| Compound | Symmetry | Theory | Shear modulus G [GPa] |
|---|---|---|---|
| Mg-Pd compound Mg2Pd | #140 | ML-r2SCAN meta-GGA | 31.0 |